Surrogate-model predictions

* monoclinic HfO2, -1 state of P on O moving with a neighbouring V_O: ML-r2SCAN migration barrier 3.22 eV